Surrogate-model predictions

ML-r2SCAN+rVV10 predicts that Pt2Si3(0001)/SrZnO2(100) (remark: this method failed a lab check: work of separation) has a W_sep of 1.74 J m-2.

ML-r2SCAN+rVV10 gives Nb4O5(101)/Co2FeAl(111) a W_sep of 2.96 J m-2.

ML-r2SCAN+rVV10 gives SrS(100)/OsP2(101) a W_sep of 0.77 J m-2.

ML-r2SCAN+rVV10 gives VN(100)/SrNbO3(010) a W_sep of 2.62 J m-2.